Approximate values from a learned model for real and hypothetical materials.

[ML-r2SCAN meta-GGA] La9Yb3In10 in Imma: reflectance at 550 nm = 59.2 %